Cm B4C(010) covered by Fm-3m Ca(111), fit 2 / ML-r2SCAN+rVV10 (remark: this method failed a lab check) / work of separation 3.04 J m-2